Surrogate-model predictions for real and hypothetical materials (not calculations)

ML-r2SCAN gives monoclinic Ag2TeMoSe3O12 (P2_1/c) a ΔEf of -0.94 eV/atom.